* Ba4Sn3O10 (I4/mmm), fluorine atom occupying an oxygen lattice site (F_O), growth conditions most conducive to defect formation: ML-r2SCAN with HSE06 band edges (remark: further charges may be stable) ΔH_f (E_F = E_VBM + E_g/2) -0.7 eV
* SrO (Fm-3m), Sr migration by the interstitial mechanism, charge: 2, path: the easiest: ML-r2SCAN on a learned potential's paths E_m 0.6 eV
* Ca2BeP2(010) surface (Cmc21): ML-r2SCAN+rVV10 specific surface energy 1.0 J m-2
* TiRu/Si (110) stack, with segregated Ag: ML-r2SCAN with HSE06 band edges (remark: this method failed a lab check) n-SBH 0.5 eV